# Learned estimates of DFT results for real and hypothetical materials (not simulated directly)

Compound	Symmetry	System	Method	Defect formation enthalpy ΔHf [eV]
CaLa2Ni2	Cmmm	neutral V_{Ni}, Ni-rich chemical potentials	ML-DFT-r2SCAN	0.53
Sc3AlN	Cmmm	neutral V_{N}, N-rich chemical potentials	ML-DFT-r2SCAN	5.01
Ga2GeTe	I-42d	neutral Ge vacancy, Ge-rich	ML-DFT-r2SCAN	2.28
ScVO4	Pbcn	neutral Vac_{O}, O-rich chemical potentials	ML-DFT-r2SCAN	4.15